Approximate values: calculated results with some random noise added.

Going by approximate r²SCAN+rVV10 with HSE06 band edges, the CBO (Mg(OH)2 relative to PbFI) for a Mg(OH)2/PbFI van der Waals heterostructure should be 3.53 eV.
For Be in place of Ge or Si at the interface of Si0.5Ge0.5 on Si(110) (0.6×10¹⁴ per cm²) (remark: the alloy is an ordered stand-in), the interfacial segregation energy relative to bulk Si0.5Ge0.5 expected from approximate r²SCAN is 0.1 eV.
What does approximate r²SCAN give for the metastable (2+/1+) defect level above the top of the valence band of a complex of boron substituting for silicon and carbon substituting for oxygen (BSi–CO) in α-quartz silicon dioxide (P3221)? -1.06 eV.
The approximate HSE06 data give the impurity energy difference (In0.5Al0.5As bulk minus InP bulk) for Bi in place of As or P at the interface of In0.5Al0.5As on InP(001) (1.43×10¹⁴ per cm²) as 0.0 eV.
Checked the approximate r²SCAN activation barrier for 3D migration (upper bound) for Ru migration by the interstitial mechanism in AlN (P63mc, wurtzite, charge +1, unpaired electrons: 1) (remark: r2SCAN's barrier changed by +0.38 eV from the smaller supercell to the larger, so it may not be converged in the cell's size; The lowest form's or the saddle's largest moves, in the smaller cell and then in HSE06, add up to over 0.8 Å, so HSE06's value is less sure) and got about 3.08 eV.
We report the approximate r²SCAN migration barrier for 3D percolation for V_Si-mediated Al_Si diffusion in silicon carbide (F-43m, 3C, charge state -2, unpaired electrons: 3) (remark: The lowest form has the vacancy as far from the guest as the definition allows, so they may repel, and be kept together only by the definition; If the spin changes on the way, to 1 unpaired electrons, the barrier in r2SCAN could be as low as 3.68 eV; If the spin changes on the way, to 1 unpaired electrons, the barrier in HSE06 could be as low as 3.61 eV) as 4.0 eV.
Approximate r²SCAN with HSE06 band edges puts the electron barrier height for GaN (000-1) covered by Ag (remark: this method failed its lab check) at about 3.1 eV.
In this work, the GB segregation energy at the energetically preferred site for a solid solution of tungsten in molybdenum at a temperature of 900 K at the approximate r²SCAN level is -0.30 eV.
The short answer is that the approximate r²SCAN E_form(vacancy) for V_Ta-mediated Ni_Ta diffusion in tantalum metal (Im-3m, bcc) is 3.06 eV.
Within the approximate r²SCAN approximation, the ΔE_seg (bulk Si → interface) for Zn replacing Ge or Si at the interface between Si0.5Ge0.5 and the Si(001) substrate (0.84×10¹⁴ cm⁻²) (remark: the alloy is an ordered stand-in) takes the value about -0.44 eV.
Modelling the rhombohedral Bi2GeTe4 (0001)/enargite-type Cu3PSe4 (010) interface with approximate r²SCAN+rVV10 with HSE06 band edges, one finds that the CBO (Bi2GeTe4 relative to Cu3PSe4) is about -0.75 eV.
Within approximate r²SCAN, the ΔE_seg (bulk Ge → interface) for F in an interfacial interstitial site of the Ge-on-Si(001) heterostructure (1.69×10¹⁴ cm⁻²) comes to about -0.06 eV.
The VBO (Al0.625Ga0.375As relative to AlAs0.375P0.625) that approximate HSE06 with spin–orbit coupling assigns to an AlGaAs (62.5% Al)/AlAsP (62.5% P) heterostructure, coherently strained to (001)-oriented AlAs0.6875P0.3125 is about 0.23 eV.
In the case of interstitial iron (Fe_i) diffusion in silicon carbide (F-43m, 3C, charge state 0, unpaired electrons: 2), the migration barrier for 3D percolation from approximate HSE06 is 2.60 eV.
The approximate HSE06 number for the interfacial segregation energy relative to bulk Si0.5Ge0.5 of O_i at the Si0.5Ge0.5/Si(110) heterointerface (1.19×10¹⁴ cm⁻²) (remark: the alloy is an ordered stand-in) is 0.0 eV.
Going by approximate r²SCAN, the ΔE_seg (bulk Si → interface) for F as an interstitial at the interface of Ge on Si(110) (1.59×10¹⁴ per cm²) should be about 0.02 eV.
The dopant segregation energy referenced to the bulk that approximate r²SCAN (VASP, relaxed) assigns to As substituting for Si on the film side of the interface between Si and amorphous Ti0.50Si0.50 (sample 6, site 10, coordinated by 4 Ti and 4 Si) is about -0.65 eV.
